Estimates only: a machine-learned model predicted what each named method would give, and no value below is a calculation or measurement. Some random noise has been added.

The predicted neutral-pair binding energy (positive when the pair is more stable than its separate neutral parts) for an interstitial B atom paired with the B_i defect at nearest-neighbour distance in zinc-blende GaSb, using ML-estimated HSE06, is about 2.6 eV.
When a single vacancy with an interstitial F atom as its nearest neighbour in diamond (remark: all defects neutral) is treated with ML-estimated HSE06, the defect-defect binding energy is 9.3 eV.
For a system consisting of zircon, ZrSiO4 with interstitial Zr sitting right next to one Pt atom in an interstitial position, the ML-estimated HSE06 neutral-pair binding energy (positive when the pair is more stable than its separate neutral parts) is about 2.41 eV.
According to ML-estimated r2SCAN+rVV10, the work of separation (relaxed, with the impurity staying on whichever surface gives the lower energy) for the Ir(111)/RuB2(110) (ruthenium diboride structure) interface with N at 9.1 atoms per nm² (remark: this method has passed no lab check, and failed one on pairs that react) equals about 1.4 J/m².
Within ML-estimated HSE06, the defect binding energy (pair and separate parts all uncharged, positive means bound) for the first-neighbour pair formed by the N_Se substitutional defect and an added Cr atom on top of the layer in monolayer MoSe2 comes to about 2.0 eV.
The entry for the Sb_Si substitutional defect in the interfacial region of Na (bcc)/SiGe(001) (remark: an idealized interface) records the ML-estimated r2SCAN segregation energy (dopant energy at the best interface site minus that inside the semiconductor) as -1.1 eV.
When the nearest-neighbour pair of an interstitial Ru atom and one Be atom in place of a host Zn atom in ZnTe (F-43m) is treated with ML-estimated HSE06, the pairing energy (isolated neutral defects minus neutral pair, positive if bound) is about 1.00 eV.
In the case of the Sn(100)/MoO2(010) (tugarinovite structure) interface with 4.7 C atoms per square nanometre (remark: this method has passed no lab check, and failed one on pairs that react), the relaxed separation work (lower of the values for leaving the impurity on the film or on the substrate) from ML-estimated r2SCAN+rVV10 is 0.4 J/m2.
When the Cd(0001)/SiC(110) (zinc blende structure) boundary decorated with 1.3e15 H atoms per square centimetre (remark: not checked against measurements) is treated with ML-estimated r2SCAN, the relaxed separation work is 0.1 J/m².
We consider the Cr interstitial as a nearest neighbour of an extra Co atom between lattice sites in SiGe, ordered as zinc blende (the real alloy is random), for which the ML-estimated HSE06 complex binding energy (sum of the two neutral formation energies minus that of the neutral pair) is 1.13 eV.
